Surrogate-model predictions

A Zr_Al-C_La pair in rhombohedral LAO [R-3c, No. 167] was studied in ML-predicted HSE06 hybrid DFT (remark: shallow levels aren't counted), where its transition level ε(−4/−3) measured from the VBM equals 4.85 eV.
Within estimated HSE06 hybrid DFT, P on C's site next to interstitial Fe in 4H-SiC [P63mc] (remark: shallow levels aren't counted) is found to have a transition level ε(+1/+2) measured from the VBM of 1.48 eV.
Within ML-estimated HSE06 hybrid DFT, a defect pair of the vanadium interstitial and the H interstitial in beta-silicon nitride (remark: shallow levels aren't counted) is found to have a transition level ε(+1/+2) measured from the VBM of 1.4 eV.
Within surrogate HSE06 hybrid DFT, a H_i-Ta_Zr pair in HZO [Pc, No. 7] (ordered alloy) (remark: shallow levels aren't counted) is found to have a transition level ε(−3/−2) measured from the VBM of 5.31 eV.
Within surrogate HSE06 hybrid DFT, K on Si's site next to Zr on Si's site in α-quartz SiO2 [P3221] (remark: shallow levels aren't counted) is found to have a transition level ε(−1/0) measured from the VBM of 1.83 eV.
Within ML-predicted HSE06 hybrid DFT, a C_Mo-Ag_Mo pair in molybdenite (molybdenum disulphide) [P63/mmc, No. 194] (remark: shallow levels aren't counted) is found to have a transition level ε(−1/0) measured from the VBM of 0.27 eV.
Within ML-estimated HSE06 hybrid DFT, a N_O-Mg_Ga pair in IGZO [P2/m, No. 10] (ordered alloy) (remark: shallow levels aren't counted) is found to have a transition level ε(+3/+4) measured from the VBM of 0.66 eV.
A Mn_i-F_O pair in monoclinic hafnia was studied in surrogate HSE06 hybrid DFT (remark: shallow levels aren't counted), where its transition level ε(−1/0) measured from the VBM equals 5.37 eV.